Estimated by a model fitted to DFT

Ni3B(010) (Pnma)/Bi(0001) (R-3m) interface by ML-r²SCAN+rVV10 => ideal work of separation (W_sep) 2.15 J/m²
Cmcm CaAg(010) on C2/m Hf2Te(001) by ML-r²SCAN+rVV10 => ideal work of separation (W_sep) 0.98 J/m²
Pnma SrY2O4(001) on I4/mmm Sr4As2O(001) by ML-r²SCAN+rVV10 => ideal work of separation (W_sep) 0.85 J/m²
Ni3S2(10-11) (R32)/HoMg(100) (Pm-3m) interface by ML-r²SCAN+rVV10 => ideal work of separation (W_sep) 2.98 J/m²
Fd-3m MgCu2(100) on Cmcm CaSO4(010) by ML-r²SCAN+rVV10 (remark: this method failed a lab check: work of separation) => ideal work of separation (W_sep) 0.7 J/m²
Pd3Sn(100) (Pm-3m)/SrZnO2(001) (Pnma) interface by ML-r²SCAN+rVV10 (remark: this method failed a lab check: work of separation) => ideal work of separation (W_sep) 1.65 J/m²
LaNi2(111) (Fd-3m)/Sc3InN(110) (Pm-3m) interface by ML-r²SCAN+rVV10 => ideal work of separation (W_sep) 2.62 J/m²
DyH2(110) (Fm-3m)/MgI2(0001) (P-3m1) interface by ML-r²SCAN+rVV10 (remark: this method failed a lab check: work of separation) => ideal work of separation (W_sep) 0.24 J/m²
BaAg5(11-21) (P6/mmm)/Ni(111) (Fm-3m) interface by ML-r²SCAN+rVV10 => ideal work of separation (W_sep) 2.37 J/m²
R-3m CuInO2(11-20) on R-3m NaRhO2(0001) by ML-r²SCAN+rVV10 => ideal work of separation (W_sep) 1.19 J/m²
Nb2C(100) (Pnma)/BaAgSb(10-12) (P63/mmc) interface by ML-r²SCAN+rVV10 (remark: this method failed a lab check: work of separation) => ideal work of separation (W_sep) 1.96 J/m²
NiGe(011) (Pnma)/Na2Se(111) (Fm-3m) interface by ML-r²SCAN+rVV10 (remark: this method failed a lab check: work of separation) => ideal work of separation (W_sep) 0.49 J/m²
CsS(011) (Immm)/LaP(100) (Fm-3m) interface by ML-r²SCAN+rVV10 => ideal work of separation (W_sep) 0.26 J/m²
LaRh2(110) (Fd-3m)/Pt3Ge(112) (I4/mcm) interface by ML-r²SCAN+rVV10 => ideal work of separation (W_sep) 4.24 J/m²
Pnma HfSi(001) on P-3m1 MgBe2N2(0001) by ML-r²SCAN+rVV10 (remark: this method failed a lab check: work of separation) => ideal work of separation (W_sep) 1.03 J/m²
Fm-3m TiC(100) on Fd-3m LaMg2(110) by ML-r²SCAN+rVV10 => ideal work of separation (W_sep) 2.1 J/m²